ML estimates for possibly hypothetical materials (not first-principles results):

With ML-r²SCAN+U, we obtain for Ca3Ga3TaSi2O14 (P321) (at 300 K) a heat-capacity-weighted anharmonic linewidth-to-frequency ratio in percent of 5.87.
Calculations on Ba3Zn2O5 (C2/c) (at 300 K) with ML-r²SCAN yield a heat-capacity-weighted anharmonic linewidth-to-frequency ratio in percent of 4.53.